Estimated by a model fitted to DFT

surrogate r2SCAN+rVV10 predicts that orthorhombic MoP2(111) deposited on delafossite PtCoO2(0001) has an ideal work of separation (W_sep) of 5.02 J m⁻².

surrogate r2SCAN+rVV10 gives P63/mmc Hf2S(0001) on F-43m ZnSe(100) (remark: this method failed a lab check: work of separation) an ideal work of separation (W_sep) of 2.42 J m⁻².

surrogate r2SCAN+rVV10 gives C15 MgCu2(100) deposited on bcc Na(111) an ideal work of separation (W_sep) of 1.29 J m⁻².

surrogate r2SCAN+rVV10 predicts that cubic LaMg(110) deposited on columbite CaNb2O6(100) (remark: this method failed a lab check: work of separation) has an ideal work of separation (W_sep) of 1.22 J m⁻².

surrogate r2SCAN+rVV10 gives cubic TaN(100) deposited on orthorhombic BaAg2(112) an ideal work of separation (W_sep) of 1.1 J m⁻².

surrogate r2SCAN+rVV10 predicts that trigonal Cs2PtC2(10-10) deposited on TiO2(112) [I41/amd] has an ideal work of separation (W_sep) of 0.46 J m⁻².

surrogate r2SCAN+rVV10 predicts that orthorhombic MoO3(100) deposited on perovskite KMgH3(110) has an ideal work of separation (W_sep) of 0.57 J m⁻².

surrogate r2SCAN+rVV10 predicts that hexagonal HfB2(0001) deposited on α-Cr2O3(0001) (remark: this method failed a lab check: work of separation) has an ideal work of separation (W_sep) of 2.93 J m⁻².

surrogate r2SCAN+rVV10 gives R-3c Ni3C(10-14) on Fm-3m SrSe(100) (remark: this method failed a lab check: work of separation) an ideal work of separation (W_sep) of 1.56 J m⁻².

surrogate r2SCAN+rVV10 gives Ruddlesden-Popper Ca3Ti2O7(100) deposited on α-B6O(01-12) an ideal work of separation (W_sep) of 2.14 J m⁻².

surrogate r2SCAN+rVV10 predicts that cubic YZn(110) deposited on tetragonal Sn(110) has an ideal work of separation (W_sep) of 2.04 J m⁻².

surrogate r2SCAN+rVV10 gives cubic YIr2(100) deposited on orthorhombic antiperovskite Ba3GeO(010) (remark: this method failed a lab check: work of separation) an ideal work of separation (W_sep) of 1.56 J m⁻².

surrogate r2SCAN+rVV10 predicts that Pm-3m TiRu(100) on Fm-3m ZrO2(111) (remark: this method failed a lab check: work of separation) has an ideal work of separation (W_sep) of 2.67 J m⁻².

surrogate r2SCAN+rVV10 gives bcc Mo(111) deposited on cubic InSb(111)A (remark: this method failed a lab check: work of separation) an ideal work of separation (W_sep) of 2.84 J m⁻².

surrogate r2SCAN+rVV10 predicts that fcc Co(100) deposited on rhombohedral KLaS2(10-14) (remark: this method failed a lab check: work of separation) has an ideal work of separation (W_sep) of 1.21 J m⁻².

surrogate r2SCAN+rVV10 gives tetragonal V8N(100) deposited on cubic CoSi2(110) an ideal work of separation (W_sep) of 4.89 J m⁻².

surrogate r2SCAN+rVV10 predicts that hexagonal Co(10-10) deposited on rhombohedral KDyS2(10-11) (remark: this method failed a lab check: work of separation) has an ideal work of separation (W_sep) of 1.22 J m⁻².

surrogate r2SCAN+rVV10 gives CaCu5-type ThIr5(10-10) deposited on α-V3S(110) an ideal work of separation (W_sep) of 4.31 J m⁻².

surrogate r2SCAN+rVV10 predicts that B20 PdGa(100) deposited on cubic ScPt3(100) has an ideal work of separation (W_sep) of 3.32 J m⁻².

surrogate r2SCAN+rVV10 predicts that trigonal La2O2Se(01-11) deposited on cubic SrZrO3(100) has an ideal work of separation (W_sep) of 1.49 J m⁻².

surrogate r2SCAN+rVV10 predicts that CsCl-type HoHg(110) deposited on tetragonal Ca4As2O(103) (remark: this method failed a lab check: work of separation) has an ideal work of separation (W_sep) of 1.59 J m⁻².

surrogate r2SCAN+rVV10 predicts that Ga(010)/rock salt-type BaO(110) (remark: this method failed a lab check: a work of adhesion's change between two substrates) has a separation work of 1.29 J m⁻².

surrogate r2SCAN+rVV10 predicts that cubic TiC(100) deposited on tetragonal Na2HgO2(001) (remark: this method failed a lab check: work of separation) has an ideal work of separation (W_sep) of 0.42 J m⁻².

surrogate r2SCAN+rVV10 predicts that cubic LaMg2(111) deposited on tetragonal Ni3P(110) has an ideal work of separation (W_sep) of 2.65 J m⁻².

surrogate r2SCAN+rVV10 gives bcc K(110) deposited on cubic HfB12(111) an ideal work of separation (W_sep) of 1.71 J m⁻².

surrogate r2SCAN+rVV10 gives P4/nmm AgLaOS(001) on P63/mmc SrAgP(10-10) an ideal work of separation (W_sep) of 1.33 J m⁻².

surrogate r2SCAN+rVV10 predicts that trigonal Ti6O(10-10) deposited on tetragonal FePd(101) has an ideal work of separation (W_sep) of 4.06 J m⁻².

surrogate r2SCAN+rVV10 gives hexagonal Pm(0001) deposited on tetragonal Ti2N(111) an ideal work of separation (W_sep) of 2.8 J m⁻².

surrogate r2SCAN+rVV10 gives hexagonal La10Si8O3(10-10) deposited on hexagonal Ta2AlC(0001) an ideal work of separation (W_sep) of 3.24 J m⁻².

surrogate r2SCAN+rVV10 predicts that orthorhombic Fe3Al2Si4(010) deposited on wurtzite CuI(10-10) (remark: this method failed a lab check: work of separation) has an ideal work of separation (W_sep) of 1.34 J m⁻².

surrogate r2SCAN+rVV10 predicts that P6/mmm VB2(10-12) on R3m NiS(11-20) has an ideal work of separation (W_sep) of 3.28 J m⁻².

surrogate r2SCAN+rVV10 predicts that tetragonal La2O2Te(101) deposited on rhombohedral NaYS2(0001) has an ideal work of separation (W_sep) of 1.31 J m⁻².